Neural-network predictions for known or invented materials (not simulated directly).

ML-r²SCAN+rVV10 with HSE06 band edges run on F-43m SiC(110) on Pm-3m BaSnO3(110) finished: valence band offset ΔEv (positive if lower in BaSnO₃) = 2.01 eV
an ML model of the study of a defect (r²SCAN, against HSE06's band edges) run on AlTaO4 (space group C2/m), interstitial H (remark: further charges may be stable) finished: defect formation energy (DFE) with EF at the center of the band gap, under defect-favoring growth conditions = 0.45 eV
ML-r²SCAN with HSE06 band edges run on Nb₃Au/O-terminated diamond(100) Schottky junction (remark: this method failed a lab check) finished: Schottky barrier height for electrons = 3.21 eV
ML-HSE06 with spin–orbit coupling run on InAs/In0.375Al0.625As0.75P0.25 on GaSb(001) (remark: this method failed a lab check) finished: conduction band offset ΔEc (positive if lower in InAs) = 0.87 eV